Approximate values from a learned model

Rb2Co2Mo3O12 in P2_12_12_1 | ML-r2SCAN+U | electron effective mass 19.3 m₀
Ca5Zn2(BrO3)4F2 in C2/c | ML-r2SCAN | electron effective mass 1.56 m₀
Li4B9S9 in P-1 | ML-r2SCAN+rVV10 | electron effective mass 1.85 m₀
Na2MoCl6 in R-3 | ML-r2SCAN+U+rVV10 | electron effective mass 3.5 m₀
ZnGaPS in Pmm2 | ML-r2SCAN | electron effective mass 0.274 m₀
Na2Mn2IrRuO8 in P-1 | ML-r2SCAN+U | electron effective mass 3.6 m₀
KC2PO4N4H6 in Fdd2 | ML-r2SCAN | electron effective mass 5.2 m₀
TlBiHf2Se6 in P6322 | ML-r2SCAN, without spin-orbit coupling, over all directions | electron effective mass 0.83 m₀